Rough figures, taken from calculations and perturbed at random

Compound	Space group	System	Functional	Remark	Result
ordered Hf0.5Zr0.5O2	Pc	N_O–Ta_Hf, an ordered alloy	approximate HSE06	some electrons of N_O–Ta_Hf(-4) may be the host's own; some electrons of Ta_Hf(-3) may be the host's own	association energy for N_O[-] + Ta_Hf[3-] -> (N_O-Ta_Hf)[4-] (energy released on pairing) -0.14 eV
diamond cubic Si	Fd-3m	Au on Si's site next to interstitial Si	approximate HSE06	Au_Si–Si_i(+1) has rearranged away from the named sites	association energy for Au_Si[-] + Si_i[2+] -> (Au_Si-Si_i)[+] (energy released on pairing) 3.5 eV
beta-Ga2O3	C2/m	Vac_Ga–H_i	approximate HSE06	v_Ga–H_i(+2) can rearrange into a lower defect; the host may rearrange around v_Ga–H_i(+2); v_Ga–H_i can rearrange into a lower defect; v_Ga(+1) can rearrange into a lower defect; the host may rearrange around v_Ga(+1); v_Ga can rearrange into a lower defect	association energy for Vac_Ga[+] + H_i[+] -> (Vac_Ga-H_i)[2+] (energy released on pairing) 0.62 eV
monoclinic HfO2	P2_1/c	Si_Hf–Si_Hf	approximate HSE06	-	association energy for neutral defects (energy released on pairing) 0.7 eV
C	Fd-3m	N_C–S_C	approximate HSE06	-	association energy for neutral defects (energy released on pairing) 2.87 eV
monoclinic ZrO2	-	Sr_Zr–F_i	approximate HSE06	Sr_Zr–F_i(0) can rearrange into a lower defect; the host may rearrange around Sr_Zr–F_i(0); Sr_Zr–F_i can rearrange into a lower defect; the host may rearrange around Sr_Zr(0); the host may rearrange around F_i(0); F_i can rearrange into a lower defect	association energy for neutral defects (energy released on pairing) 1.75 eV
wurtzite GaN	-	C_N–Sn_Ga	approximate HSE06	-	association energy for neutral defects (energy released on pairing) 3.32 eV
alpha-quartz SiO2	P3_221	B_Si–B_Si	approximate HSE06	the host may rearrange around B_Si–B_Si(0)	association energy for neutral defects (energy released on pairing) 1.84 eV
β-Si3N4	-	Ge_Si–P_Si	approximate HSE06	Ge_Si–P_Si(-3) has rearranged away from the named sites; some electrons of Ge_Si–P_Si(-3) may be the host's own	association energy for Ge_Si[2-] + P_Si[-] -> (Ge_Si-P_Si)[3-] (energy released on pairing) -0.14 eV
A-La2O3	-	F_O–N_O	approximate HSE06	F_O–N_O(+2) has rearranged away from the named sites; the host may rearrange around F_O–N_O(+2); the host may rearrange around N_O(+1)	association energy for F_O[+] + N_O[+] -> (F_O-N_O)[2+] (energy released on pairing) -0.14 eV
bixbyite Sc2O3	-	Mg_Sc–Vac_Sc	approximate HSE06	Mg_Sc–v_Sc(+2) can rearrange into a lower defect; the host may rearrange around Mg_Sc–v_Sc(+2); the host may rearrange around v_Sc(+2); a lower state of v_Sc(+2) may be missing	association energy for Mg_Sc[0] + Vac_Sc[2+] -> (Mg_Sc-Vac_Sc)[2+] (energy released on pairing) 0.74 eV
HfSiO4	I41/amd	B on Si's site next to N on O's site	approximate HSE06	-	association energy for B_Si[-] + N_O[0] -> (B_Si-N_O)[-] (energy released on pairing) 0.06 eV
wurtzite AlN	P6_3mc	Ge_Al–Zr_Al	approximate HSE06	-	association energy for neutral defects (energy released on pairing) 1.38 eV
α-Al2O3	R-3c	N on O's site next to N on O's site	approximate HSE06	-	association energy for neutral defects (energy released on pairing) 1.31 eV
4H-SiC	-	B_C–B_Si	approximate HSE06	-	association energy for B_C[-] + B_Si[-] -> (B_C-B_Si)[2-] (energy released on pairing) -0.49 eV
rutile GeO2	P42/mnm	N on O's site next to Si on Ge's site	approximate HSE06	N_O–Si_Ge(+5) may not be converged; N_O(+5) can rearrange into a lower defect; N_O(+5) may not be converged; the host may rearrange around N_O(+5)	association energy for N_O[5+] + Si_Ge[0] -> (N_O-Si_Ge)[5+] (energy released on pairing) 1.71 eV
CuAu-I ordered In0.5Ga0.5As	-	C_As–H_i, an ordered alloy	approximate HSE06	-	association energy for neutral defects (energy released on pairing) 1.87 eV
2H-WSe2	-	P_Se–Vac_Se	approximate HSE06	-	association energy for EF at the VBM (energy released on pairing) 0.32 eV
wurtzite ZnO	P63mc	Li on Zn's site next to interstitial Li	approximate HSE06	a level of Li_Zn(0) may be missing; Li_Zn probably holds its hole too weakly here	association energy for neutral defects (energy released on pairing) 3.27 eV
InGaZnO4	P2/m	Al on Ga's site next to interstitial F, an ordered alloy	approximate HSE06	Al_Ga–F_i can rearrange into a lower defect; F_i can rearrange into a lower defect	association energy for neutral defects (energy released on pairing) 0.25 eV
hexagonal BN	-	Be_B–C_N	approximate HSE06	-	association energy for Be_B[-] + C_N[0] -> (Be_B-C_N)[-] (energy released on pairing) -0.77 eV
molybdenite (MoS2)	P6_3/mmc	Ti_Mo–H_i	approximate HSE06	-	association energy for EF at midgap (energy released on pairing) 0.96 eV